Estimates, from a fitted model

Columns: ML-estimated average volume per atom [Å³]; ML-estimated melting point [K]
TbNi10Sn2 13.27, 1600
CaCoMn4 15.64, 1300
FeTeCl5.25Br1.75 29.3, 470
Al2FeNO6 11.23, 1300
Pt3Si3Sr2 19.93, 1700
AlCrI6 37.7, 640
Cs2ReS6Se 29.2, 850
B4In3O12Tm 10.73, 1800
O5TiW 14.84, 1500
Co2Fe2H14N4O12P3 9.00, 730
Ba2OP2Sr2 28.2, 1600
kieserite-type H2NiO5Se 10.31, 850
IO7Si2V 15.46, 1100
TbIr0.2Pt0.8In 21.4, 1800
AlB3Hf4 14.36, 2400
B7H4S 10.24, 730
AsNa3S11Ta2 22.9, 890
I4ORu4Te9 28.1, 1000
KTmZnTe3 32.4, 1300
triclinic C3Cs7FNO5Sn (#2) 25.3, 840
As4Br2O5 19.56, 540
BNaO6Se2 13.37, 780
CaSm2CoO5 13.11, 2100
AlAs2BH3NaO10 9.99, 970
monoclinic BaLaNaO3 (#15) 17.37, 1800
NaORb 18.82, 960
rhombohedral Cs2F6LiSc (#166) 17.15, 1000
Cu3Nb 13.30, 1400
Ca2Ir2O13Pb4Yb 13.82, 1400
BrGd2O4Tb 17.19, 2300
F10NPS2 14.94, 240
CF4NOSb 15.22, 400